Estimated by a model fitted to DFT

The nearest-neighbour pair of the C-on-S substitution and the Sc_Mo substitutional defect in 2H-MoS2 (P63/mmc) was studied in ML-estimated HSE06 (remark: shallow levels aren't counted), where its energy of the -1/-2 transition above the valence band top equals 0.76 eV.
Within ML-HSE06, a single Fe interstitial next to a single Fe interstitial in diamond cubic Si is found to have a binding energy (Fermi level at the valence band's top) of 0 eV.
The nearest-neighbour configuration of the B-on-Al substitution and Mg on the Al sublattice in sapphire (Al2O3) was studied in ML-HSE06, where its complex binding energy, B_Al(+1) + Mg_Al(0) → B_Al–Mg_Al(+1) equals 0.82 eV.
Within surrogate HSE06, Hf replacing a Si atom paired with substitutional P on the O sublattice in α-quartz SiO2 (P3221) (remark: shallow levels aren't counted) is found to have a transition level above valence band (+4/+3) of 0.49 eV.
Interstitial Cr adjacent to Ge substituting for Zr in zircon, ZrSiO4 was studied in ML-estimated HSE06 (remark: shallow levels aren't counted), where its ε(+3/+2) above the valence band maximum equals 1.71 eV.
Within surrogate HSE06, the +3 state of Fe in interstitial configuration in SiGe, ordered as zinc blende (the real alloy is random) is found to have a migration barrier of 0.93 eV.
A complex of Ga replacing an As atom and Ta on the Ga site in zinc-blende GaAs was studied in ML-HSE06 (remark: shallow levels aren't counted), where its 0/-1 level, VBM-referenced equals 1.21 eV.
Germanium in place of one aluminum atom next to rhenium at an aluminum site in wurtzite AlN (P63mc) was studied in ML-predicted HSE06 (remark: shallow levels aren't counted), where its E(-1/-2) − E_VBM equals 5.07 eV.
The Hf_Ga-H_i complex in wurtzite GaN was studied in estimated HSE06, where its binding energy at E_F = the valence band's top equals -0.27 eV.
P-site O with an adjacent P vacancy in the +2 charge state in zinc-blende GaP was studied in ML-estimated HSE06, where its energy barrier for diffusion (excluding formation) equals 2.67 eV.
Within surrogate HSE06, a complex of substitutional In on the Ga site and the Co interstitial at nearest-neighbour separation in β-Ga2O3 is found to have a pair binding energy (In_Ga(0) + Co_i(+1) → In_Ga–Co_i(+1)) of -0.01 eV.
Within surrogate r2SCAN, Cu on interstitial sites in the -1 charge state in polar orthorhombic HfO2 is found to have a migration barrier of 1.22 eV.
Within ML-estimated HSE06, Cl on C's site next to Si on C's site in diamond (C) is found to have a binding energy at E_F = the valence band's top of 0.05 eV.
Zr_Zn bound to a nearest-neighbour Zn vacancy [0] in ZnTe (F-43m) (zinc-blende) was studied in ML-predicted HSE06, where its migration barrier equals 1.52 eV.
P migration by the interstitial mechanism in SrTiO3 (I4/mcm) (tetragonal, charge -1) was studied in estimated HSE06, where its migration barrier equals 1.2 eV.
Within ML-predicted HSE06, the 1NN complex of one Mn atom in an interstitial position with the F-on-O substitution in rhombohedral LaAlO3 is found to have an energy released by the reaction F_O(+1) + Mn_i(+2) → F_O–Mn_i(+3) of -0.25 eV.
Copper substituting for zirconium beside aluminum in place of one zirconium atom in monoclinic ZrO2 was studied in ML-predicted HSE06, where its binding energy of the complex formed via Al_Zr(-1) + Cu_Zr(-2) → Al_Zr–Cu_Zr(-3) equals 0.22 eV.
Within ML-predicted HSE06, Ba on Si's site next to C on O's site in HfSiO4 (I41/amd) (remark: shallow levels aren't counted) is found to have a thermodynamic charge transition level (+4/+2) from the valence band of 2.38 eV.
Within estimated HSE06, a nearest-neighbor pair of interstitial Na and Y replacing a Ti atom in anatase TiO2 (I41/amd) is found to have a binding energy (positive if they attract) (Fermi level at the conduction band's bottom) of 0.06 eV.
Within ML-r2SCAN meta-GGA, vanadium migration by the interstitial mechanism in Si2N2O (Cmc21) (orthorhombic, charge +1) is found to have a migration barrier of 0.6 eV.
Within surrogate HSE06, the N interstitial [+3] in SiC (P63mc) (4H) is found to have a migration energy of 2.29 eV.
A complex of a Ni_In substitution and a Be_i interstitial in bixbyite In2O3 (Ia-3) was studied in surrogate HSE06 (remark: shallow levels aren't counted), where its (+2/+1) level measured from the valence band maximum equals 0.27 eV.
The Zn_Sn substitutional defect with substitutional P on the Sn site as its nearest neighbour in rutile SnO2 was studied in ML-HSE06 (remark: shallow levels aren't counted), where its transition level above valence band (0/-1) equals 1.11 eV.
The Na_Y-Zr_Y pair in C-type Y2O3 was studied in estimated HSE06, where its energy released by the reaction Na_Y(-1) + Zr_Y(+1) → Na_Y–Zr_Y(0) equals 0.47 eV.